About these data: all values are estimated by a machine-learned model of the named method and are neither calculated nor measured. Some random noise has been added.

With the ML-estimated HSE06 functional, the binding energy (separated minus paired, all defects neutral) for a single C interstitial and a single Ta interstitial side by side in zinc-blende GaAs works out to about 2.93 eV.
The short answer is that the ML-estimated r2SCAN dopant segregation energy (best interface site relative to the semiconductor interior, negative if the interface is preferred) for a single H interstitial sitting between the HfZn2 film and the Si(001) surface (remark: an idealized interface) is about -1.2 eV.
Modelling Si containing the Al_i defect attached to the vacancy-dopant cluster GaV with ML-estimated HSE06, one finds that the trapping energy (energy released when the neutral cluster binds one more neutral interstitial) is 5.33 eV.
Next is Si (Fd-3m) with an extra Mo atom between lattice sites sitting right next to Hf occupying one Si site, where ML-estimated HSE06 puts the pairing energy (isolated neutral defects minus neutral pair, positive if bound) at 1.49 eV.
For reference, the ML-estimated HSE06 pair binding energy (energy of the isolated neutral defects minus that of the neutral pair) for bulk 2H-WSe2 containing a single As atom replacing Se and one H atom in place of a host Se atom as nearest neighbours is about 0.8 eV.
[ML-estimated r2SCAN] The interfacial segregation energy (energy at the preferred interface site, taking the semiconductor interior as zero) for the S-on-Si substitution at the TaPt2 (relaxed from COD 1523693)/Si(001) interface (remark: an idealized interface) is about -2.17 eV.
In the case of Si with Fe occupying one Si site sitting right next to a single As atom replacing Si (remark: all defects neutral), the pairwise binding energy from ML-estimated HSE06 is 1.7 eV.
Note on Sn(100) in contact with Pd2Si(10-11) (Fe2P structure) across an interface containing B at a dose of 9.4e14 cm^-2 (remark: not checked against measurements): impurity-modified work of separation with ML-estimated r2SCAN is 1.2 J/m2.
According to ML-estimated HSE06, the neutral-state binding energy for the product of the Pt_i defect falling into a vacancy left by a missing O atom in anatase TiO2 equals 1.48 eV.
The ML-estimated r2SCAN data give the relaxed separation work for the Al(001)/ζ-Fe2N-type Mo2C(110) interface after the addition of 13.4 Mg atoms per square nanometre (remark: not checked against measurements) as 1.5 J/m².
Result for Cu on the Ge sublattice in the first coordination shell of interstitial Fe in SiGe, ordered as zinc blende (the real alloy is random), ML-estimated HSE06 level, binding energy (energy released when two neutral defects form a neutral pair): about 1.7 eV.
The ML-estimated r2SCAN value of the relaxed separation work (lower of the values for leaving the impurity on the film or on the substrate) for an overlayer of Ta(110) on bixbyite-type Sc2O3(110) with 1.3e15 atoms/cm² of Zr at the buried interface (remark: not checked against measurements) is about 1.5 J/m².
The table lists the ML-estimated r2SCAN bulk-to-interface transfer energy (dopant energy at the best interface site minus that in the semiconductor) for substitutional As at the plane of contact between NiGe and Si(111) (remark: an idealized interface) as -0.8 eV.
With the ML-estimated r2SCAN functional, the dopant segregation energy (best interface site relative to the semiconductor interior, negative if the interface is preferred) for the amorphous SnO2/Si(001) heterointerface hosting one Ti atom in an interstitial position (remark: an idealized interface; a learned potential made the glass) works out to about -2.6 eV.
